Within ML-r²SCAN+rVV10, tetragonal FePt (101) grown on tetragonal TaP (101), coincidence cell 2 (remark: this method failed a lab check) is found to have a work of separation W<sub>sep</sub> of 3.6 J m-2.
rhombohedral Bi (01-15) grown on tetragonal HgCdTe<sub>2</sub> (001) [zincblende (100)] was studied in ML-r²SCAN+rVV10 (remark: this method failed a lab check), where its work of separation W<sub>sep</sub> equals 0.4 J m-2.
cubic MgPd (110) grown on cubic CoSi<sub>2</sub> (110) was studied in ML-r²SCAN+rVV10 (remark: this method failed a lab check), where its work of separation W<sub>sep</sub> equals 2.9 J m-2.
Within ML-r²SCAN+rVV10, I41/a BaMoO4(101) on P212121 BeO2H2(011) (remark: this method failed a lab check) is found to have a work of separation W<sub>sep</sub> of 0.7 J m-2.
Fm-3m YSe(100) on R-3c GaF3(0001) was studied in ML-r²SCAN+rVV10 (remark: this method failed a lab check), where its work of separation W<sub>sep</sub> equals 2.5 J m-2.
Within ML-r²SCAN+rVV10, tetragonal FePt (101) grown on cubic NaBr (110) (remark: this method failed a lab check) is found to have a work of separation W<sub>sep</sub> of 0.7 J m-2.
body-centered cubic Ta (110) grown on trirutile ZnSb<sub>2</sub>O<sub>6</sub> (101) was studied in ML-r²SCAN+rVV10 (remark: this method failed a lab check), where its work of separation W<sub>sep</sub> equals 4.7 J m-2.
cubic ZrN (100) grown on hexagonal SrPd<sub>5</sub> (0001) was studied in ML-r²SCAN+rVV10 (remark: this method failed a lab check), where its work of separation W<sub>sep</sub> equals 3.2 J m-2.
cubic Y<sub>3</sub>Al<sub>5</sub>O<sub>12</sub> (110) grown on MgMoS<sub>4</sub> (110) (C2/m) was studied in ML-r²SCAN+rVV10 (remark: this method failed a lab check), where its work of separation W<sub>sep</sub> equals 0.9 J m-2.
Within ML-r²SCAN+rVV10, cubic LaNi<sub>2</sub> (100) grown on monoclinic As<sub>2</sub>Se<sub>3</sub> (010) (remark: this method failed a lab check) is found to have a work of separation W<sub>sep</sub> of 2.7 J m-2.
Within ML-r²SCAN+rVV10, P-4m2 InGaAs2(112) [zincblende (110)] on I4/mmm Sr2TiO4(001), fit 2 (remark: this method failed a lab check) is found to have a work of separation W<sub>sep</sub> of 0.6 J m-2.
Within ML-r²SCAN+rVV10, cubic GaAs (110) grown on monoclinic LuNbO<sub>4</sub> (010) (remark: this method failed a lab check) is found to have a work of separation W<sub>sep</sub> of 0.4 J m-2.
hexagonal BN (0001) grown on cubic Si (100) was studied in ML-r²SCAN+rVV10 (remark: this method failed a lab check), where its work of separation W<sub>sep</sub> equals 0.3 J m-2.
Within ML-r²SCAN+rVV10, rhombohedral double perovskite Ba<sub>2</sub>BiSbO<sub>6</sub> (10-14) grown on tetragonal AgInS<sub>2</sub> (110) (remark: this method failed a lab check) is found to have a work of separation W<sub>sep</sub> of 1.0 J m-2.
cubic GeTe (111) grown on hexagonal SrAgP (0001) was studied in ML-r²SCAN+rVV10 (remark: this method failed a lab check), where its work of separation W<sub>sep</sub> equals 1.1 J m-2.
Within ML-r²SCAN+rVV10, P4/mbm Nb3Si2(100) on P-6m2 MoC(10-10) (remark: this method failed a lab check) is found to have a work of separation W<sub>sep</sub> of 4.4 J m-2.
Within ML-r²SCAN+rVV10, NaCl-type LiI (100) grown on CaFe2O4-type SrY<sub>2</sub>O<sub>4</sub> (001) (remark: this method failed a lab check) is found to have a work of separation W<sub>sep</sub> of 0.7 J m-2.
Within ML-r²SCAN+rVV10, P21/c As2Se3(010) on P63/mmc MoS2(0001) (remark: this method failed a lab check) is found to have a work of separation W<sub>sep</sub> of 0.3 J m-2.
cubic LaPd<sub>3</sub> (110) grown on orthorhombic PtSi (101) was studied in ML-r²SCAN+rVV10 (remark: this method failed a lab check), where its work of separation W<sub>sep</sub> equals 3.2 J m-2.
Within ML-r²SCAN+rVV10, TiAl3-type NbGa<sub>3</sub> (001) grown on fcc Cu (110) (remark: this method failed a lab check) is found to have a work of separation W<sub>sep</sub> of 3.1 J m-2.
Within ML-r²SCAN+rVV10, hexagonal ZnO (0001)A grown on CrVO4-type InVO<sub>4</sub> (011) (remark: this method failed a lab check) is found to have a work of separation W<sub>sep</sub> of 1.5 J m-2.
Within ML-r²SCAN+rVV10, B32 LiGa (110) grown on tetragonal Sr<sub>3</sub>Ti<sub>2</sub>O<sub>7</sub> (001) (remark: this method failed a lab check) is found to have a work of separation W<sub>sep</sub> of 0.9 J m-2.
Within ML-r²SCAN+rVV10, tetragonal Ta<sub>2</sub>B (101) grown on tetragonal Ta<sub>2</sub>Se (001) (remark: this method failed a lab check) is found to have a work of separation W<sub>sep</sub> of 1.6 J m-2.
Within ML-r²SCAN+rVV10, R-3 SbI3(01-12) on Cc Ga2Se3(010) (remark: this method failed a lab check) is found to have a work of separation W<sub>sep</sub> of 0.3 J m-2.